ML-r2SCAN gives ThZn4 in P4/mbm a T_D of 297 K.

ML-r2SCAN+rVV10 predicts that Ga4Al2PoSe6S in #162 has a T_D of 212 K.

ML-r2SCAN predicts that ordered Ba0.5Ca0.5Sn2 in #164 has a T_D of 207 K.

ML-r2SCAN predicts that SnIr2Zr2 in #127 has a T_D of 289 K.

ML-r2SCAN+rVV10 predicts that Bi3SnLa8Te4 in #166 has a T_D of 210 K.

ML-r2SCAN+rVV10 gives AgHoSe2 in #3 a T_D of 219 K.

ML-r2SCAN predicts that TiInTe in #63 has a T_D of 262 K.

ML-r2SCAN predicts that Hf2CPt in #123 has a T_D of 319 K.